- GaAg3La2 [#44]: ML-DFT (r2SCAN) plasma frequency 3.31 eV
- PtNiGaAl3 [#11]: ML-DFT (r2SCAN) plasma frequency 5.15 eV
- Ru2YLaGe4 [#6]: ML-DFT (r2SCAN) plasma frequency 3.45 eV
- GaBa2GeAs [#59]: ML-r2SCAN+rVV10 plasma frequency 0.70 eV
- SnAu2Er2 [#136]: ML-DFT (r2SCAN) plasma frequency 3.22 eV
- Nb2CrIr2PdAl2 [P-4m2]: ML-DFT (r2SCAN) plasma frequency 3.02 eV
- CaRhBi2 [P4/nmm]: ML-DFT (r2SCAN) plasma frequency 5.19 eV
- Zn9ZrHf2 [#166]: ML-DFT (r2SCAN) plasma frequency 3.66 eV
- Sc4O3Nb [#221]: ML-DFT (r2SCAN) plasma frequency 4.17 eV
- YPd2AlRh [P4/nmm]: ML-DFT (r2SCAN) plasma frequency 4.00 eV
- SnGa3Pt2Sc2 [#8]: ML-DFT (r2SCAN) plasma frequency 3.61 eV
- Co2MnTaSb2 [#115]: ML-DFT (r2SCAN) plasma frequency 2.23 eV
- MoMn3Se6 [#148]: ML-DFT (r2SCAN) plasma frequency 1.80 eV
- Co3MgHf2 [#86]: ML-DFT (r2SCAN) plasma frequency 2.54 eV
- MgIn6Al3 [P21/m]: ML-DFT (r2SCAN) plasma frequency 6.80 eV
- Zn3La3Ge2 [#63]: ML-DFT (r2SCAN) plasma frequency 1.89 eV
- Pd9Co2Ga18ZnYb3 [#123]: ML-DFT (r2SCAN) plasma frequency 4.04 eV
- SnPt6Sr2Si [#12]: ML-DFT (r2SCAN) plasma frequency 3.43 eV
- SrAu6Ge2 [C2/m]: ML-DFT (r2SCAN) plasma frequency 4.65 eV
- Ni2Co2V [#12]: ML-DFT (r2SCAN) plasma frequency 3.76 eV
- Ga6Y2La [#191]: ML-DFT (r2SCAN) plasma frequency 3.99 eV
- Gd3HfTi3Os2O11 [Pm-3m]: ML-DFT (r2SCAN) plasma frequency 2.12 eV
- RuCr3Zr2 [#38]: ML-DFT (r2SCAN) plasma frequency 2.19 eV
- Al6Y2Sc [#191]: ML-DFT (r2SCAN) plasma frequency 4.63 eV
- Ti14Fe2N9 [P-3c1]: ML-r2SCAN, from the Fermi surface average Drude plasma frequency 2.08 eV
- BaZnP4Os4 [#65]: ML-DFT (r2SCAN) plasma frequency 3.30 eV
- VInI4 [#12]: ML-r2SCAN+U plasma frequency 1.14 eV
- Pt3AgH [#5]: ML-r2SCAN, from the Fermi surface average Drude plasma frequency 5.06 eV
- MgZr2V2 [I4/mmm]: ML-DFT (r2SCAN) plasma frequency 2.69 eV
- WMo3Re4 [C2]: ML-DFT (r2SCAN) plasma frequency 5.65 eV
- Sr3La2Sb12Rh19 [#189]: ML-DFT (r2SCAN) plasma frequency 2.45 eV
- Cu4Zr3Ge [#6]: ML-DFT (r2SCAN) plasma frequency 2.71 eV